Estimates for ideal, clean interfaces

compound & functional & remark & result \\
\hline
NiAs-type rhodium monotelluride (10-11)/A-type neodymium oxide (01-11) interface & estimated r2SCAN+rVV10 & this method failed a lab check: work of separation & separation work 1.2 J m⁻² \\
bcc tungsten(110)/cubic ruthenium disulfide (100) interface & estimated r2SCAN+rVV10 & this method failed a lab check: work of separation & separation work 3.2 J m⁻² \\
Al-terminated Ti2AlN(0001) (211 MAX structure) covered by calcium(001) & estimated r2SCAN+rVV10 & this method has passed no lab check, and failed one on pairs that react & ideal work of separation (W_sep) 1.6 J m⁻² \\
Pm-3n Cr3Si(110) on C2 Ni5Ge3(100) & estimated r2SCAN+rVV10 & - & separation work 5.2 J m⁻² \\
I-42d CuAlS2(110) on P-3m1 Mg3Nb6O11(11-20) & estimated r2SCAN+rVV10 & - & separation work 1.4 J m⁻² \\
L10 NbIr(100)/cubic SrPd2(111) interface & estimated r2SCAN+rVV10 & - & separation work 2.6 J m⁻² \\
hexagonal molybdenum monocarbide (10-10)/orthorhombic aluminum tetraoxycarbide (010) interface & estimated r2SCAN+rVV10 & this method failed a lab check: work of separation & separation work 1.4 J m⁻² \\
tetragonal zinc germanium arsenide (110)/antifluorite sodium oxide (110) interface & estimated r2SCAN+rVV10 & - & separation work 1.3 J m⁻² \\
hexagonal zirconium(0001)/tetragonal silver gallium sulfide (101) interface & estimated r2SCAN+rVV10 & this method failed a lab check: work of separation & separation work 3 J m⁻² \\
cubic lithium bromide (110)/cubic zinc selenide (110) interface & estimated r2SCAN+rVV10 & - & separation work 0.7 J m⁻² \\
P63/mmc Nb2AlC(0001) on Pm-3m HfIr3(111) & estimated r2SCAN+rVV10 & - & separation work 5.7 J m⁻² \\
tetragonal titanium trialuminide (112)/orthorhombic nickel germanide (001) interface & estimated r2SCAN+rVV10 & - & separation work 2.7 J m⁻² \\